Surrogate-model predictions

| crystal | system | theory | result |
|---|---|---|---|
| ferroelectric orthorhombic HfO2 | Li-Fe pair (Li_Hf–Fe_Hf) | estimated HSE06 | binding energy (positive if they attract) (Fe_Hf(-1) + Li_Hf(-1) → Fe_Hf–Li_Hf(-2)) 0.45 eV |
| α-Al2O3 | H-S pair (H_i–S_O) | ML-HSE06 | binding energy (positive if they attract) (S_O(+2) + H_i(+1) → S_O–H_i(+3)) -0.28 eV |